Estimated by a model fitted to DFT

| crystal | theory | remark | work of separation W_sep [J m⁻²] |
|---|---|---|---|
| cubic Ni(111)/orthorhombic GeS(001) stack | ML-predicted r2SCAN+rVV10 | this method failed a lab check: work of separation | 2.04 |
| Pm-3n Cr3Si(111) on P-3m1 TiSe2(0001) | ML-predicted r2SCAN+rVV10 | - | 2.33 |
| hexagonal WC(10-11)/cubic Ge(110) stack | ML-predicted r2SCAN+rVV10 | this method failed a lab check: work of separation | 3.15 |
| orthorhombic CuSe2(001)/triclinic Te3SeO8(001) stack | ML-predicted r2SCAN+rVV10 | this method failed a lab check: work of separation | 0.36 |
| Pbcn Rh2S3(100) on I4/mmm Ba2ZrO4(001) | ML-predicted r2SCAN+rVV10 | - | 0.97 |
| Pm-3m TiRu(100) on I4/mmm TiAl3(101) | ML-predicted r2SCAN+rVV10 | - | 4.57 |
| Pnma Ir2Si(100) on Pnma SrCaSi(001) | ML-predicted r2SCAN+rVV10 | this method failed a lab check: work of separation | 2.74 |
| cubic YAg(110)/orthorhombic Cu2SnTe3(010) stack | ML-predicted r2SCAN+rVV10 | - | 1.68 |
| P63/mmc Zn(0001) on P21/m Pt6Si5(001) | ML-predicted r2SCAN+rVV10 | - | 2.44 |
| W(110) [Im-3m]/orthorhombic YScO3(100) stack | ML-predicted r2SCAN+rVV10 | this method failed a lab check: work of separation | 2.04 |
| P213 PdGa(111) on P63/mmc MoTe2(0001) | ML-predicted r2SCAN+rVV10 | this method failed a lab check: work of separation | 1.09 |
| Fm-3m CoSi2(111) on Fm-3m CeO2(110) | ML-predicted r2SCAN+rVV10 | this method failed a lab check: work of separation | 1.35 |
| cubic Fe(110)/tetragonal ZrSiSe(001) stack | ML-predicted r2SCAN+rVV10 | - | 1.55 |
| rhombohedral InF3(01-12)/tetragonal CoF2(100) stack | ML-predicted r2SCAN+rVV10 | - | 0.83 |
| hexagonal Ho(0001)/hexagonal YGa2(0001) stack | ML-predicted r2SCAN+rVV10 | - | 2.92 |
| Sn(100) deposited on V2C(111) (ζ-Fe2N structure) | ML-predicted r2SCAN+rVV10 | this method has passed no lab check, and failed one on pairs that react | 2.48 |
| orthorhombic Y3Ge5(011)/cubic YPd3(100) stack | ML-predicted r2SCAN+rVV10 | - | 3.27 |
| cubic VRh3(111)/hexagonal MoS2(0001) stack | ML-predicted r2SCAN+rVV10 | this method failed a lab check: work of separation | 1.78 |
| cubic Cu(110)/cubic LaBi(100) stack | ML-predicted r2SCAN+rVV10 | - | 1.63 |
| Fm-3m Al(100) on Fm-3m Pt(111) | ML-predicted r2SCAN+rVV10 | - | 4.98 |
| cubic BeSe(100)/cubic SrO(100) stack | ML-predicted r2SCAN+rVV10 | - | 1.73 |
| Pt(111) on W-ended W2B(001) (CuAl2 structure) | ML-predicted r2SCAN+rVV10 | this method has passed no lab check, and failed one on pairs that react | 6.25 |
| cubic AlSb(110)/cubic Th3P4(110) stack | ML-predicted r2SCAN+rVV10 | - | 1.19 |
| P63/mcm Sc5Si3(10-10) on Fd-3m Mg2GeO4(110) | ML-predicted r2SCAN+rVV10 | this method failed a lab check: work of separation | 3.31 |
| cubic YbIn(100)/cubic K(111) stack | ML-predicted r2SCAN+rVV10 | - | 0.98 |
| tetragonal Pd4S(110)/tetragonal FePt(001) stack | ML-predicted r2SCAN+rVV10 | - | 4.14 |
| orthorhombic Ag2BaSnS4(100)/hexagonal SrCuAs(0001) stack | ML-predicted r2SCAN+rVV10 | - | 1.12 |
| tetragonal Ni3P(100)/orthorhombic NiSi(001) stack | ML-predicted r2SCAN+rVV10 | - | 3.37 |
| Pm-3m ScAl3(100) on Fm-3m Ag(110) | ML-predicted r2SCAN+rVV10 | - | 2.13 |
| hexagonal Hf(10-10)/hexagonal Mg(10-10) stack | ML-predicted r2SCAN+rVV10 | - | 2.74 |
| cubic Fe4N(110)/orthorhombic BaPdS2(110) stack | ML-predicted r2SCAN+rVV10 | this method failed a lab check: work of separation | 1.59 |
| Pnnm Ti2Se(010) on Pm-3n Mo3Si(111) | ML-predicted r2SCAN+rVV10 | - | 3.86 |